ML estimates for known or invented materials (not calculations).

Formula & Space group & Method & Effective mass of electrons [m_e] \\
\hline
tetragonal Tb$_7$Gd$_2$Cu$_3$Te$_{14}$Se & #85 & ML-r2SCAN+rVV10 & 0.40 \\
rhombohedral MnZr$_4$(PO$_4$)$_6$ & #148 & ML-r2SCAN+U & 17.5 \\
C15H16INO & P-1 & ML-DFT (r2SCAN) & 6.2 \\
tetragonal Ca$_2$Ga$_3$N$_3$H$_4$ & #139 & ML-r2SCAN, without spin-orbit coupling, over all directions & 0.33 \\
orthorhombic Ag$_4$AlVO$_6$ & #31 & ML-DFT (r2SCAN) & 0.77 \\
monoclinic BaB$_2$Se$_4$ & #14 & ML-DFT (r2SCAN) & 1.32 \\
rhombohedral NiPt(BO$_3$)$_2$ & #148 & ML-r2SCAN+U & 3.8 \\
monoclinic ScSnF$_7$ & #14 & ML-DFT (r2SCAN) & 1.21 \\
monoclinic AuAlS$_2$ & #15 & ML-r2SCAN+rVV10 & 0.41 \\
monoclinic Na$_2$Y$_2$AgBiSe$_6$ & #9 & ML-DFT (r2SCAN) & 0.64 \\
monoclinic Ba$_2$SnO$_2$S$_2$ & #12 & ML-DFT (r2SCAN) & 0.56 \\
C3H3CuMnO6 & P213 & ML-r2SCAN+U+rVV10 & 29 \\
K2La6CdSiO13 & Pc & ML-DFT (r2SCAN) & 0.87 \\
Ag2 F4 S2 U1 & C2/m & ML-DFT (r2SCAN) & 24.2 \\
monoclinic Tl$_2$TeI$_2$Br$_4$ & #11 & ML-r2SCAN+rVV10 & 0.68 \\
Li2ZnMgSe2S2 & C2 & ML-HSE06 with spin-orbit coupling where it matters, over all directions & 0.39 \\
NiS6F2 & P2/m & ML-r2SCAN+rVV10 & 2.66 \\
Ba3ZnPa2O9 & P-1 & ML-DFT (r2SCAN) & 25.6 \\
BaCa3Sn4Te4O24 & P21 & ML-DFT (r2SCAN) & 0.41 \\
LiBeSb & P63mc & ML-r2SCAN+rVV10 & 0.43 \\
Ba1 Cu1 Ir1 O6 & C2/c & ML-DFT (r2SCAN) & 5.0 \\
monoclinic Ra$_2$Na$_4$YNbO$_{10}$ & #6 & ML-DFT (r2SCAN) & 1.71 \\
triclinic NaCu$_2$NpI$_8$ & #2 & ML-r2SCAN+rVV10 & 4.9 \\
Cu2FeRh3O7 & P-1 & ML-r2SCAN+U & 7.7 \\
trigonal ZnGaPS & #156 & ML-DFT (r2SCAN) & 0.28 \\
Na2KAg3As2 & P1 & ML-r2SCAN+rVV10 & 0.28 \\
orthorhombic K$_2$SrCu(NO$_2$)$_6$ & #69 & ML-DFT (r2SCAN) & 6.7 \\
FrKSnF6 & P312 & ML-DFT (r2SCAN) & 0.65 \\
U3Tl8Br5F15 & Pnma & ML-r2SCAN+U & 20.7 \\
rhombohedral K$_3$In$_3$SnS$_8$ & #166 & ML-DFT (r2SCAN) & 0.47 \\
hexagonal Rb$_3$RhH$_8$ & #186 & ML-DFT (r2SCAN) & 1.54 \\
triclinic Ba$_4$Bi$_8$Au$_2$Se$_{17}$ & #1 & ML-r2SCAN+rVV10 & 0.36 \\